Estimates from a network trained on simulations for possibly hypothetical materials.

- Cu (111) on Zr₃Ge (100): ML-r²SCAN+rVV10 shortest film–substrate distance 2.45 angstrom
- CaSe (100) on Bi₂Se₃ (0001): ML-r²SCAN+rVV10 shortest film–substrate distance 3.36 angstrom